Learned estimates of DFT results for known or invented materials (not calculations)

## BaAu3 (R-3m)
ML-r²SCAN results
product of resistivity and mean free path: 24 ×10⁻¹⁶ Ω m²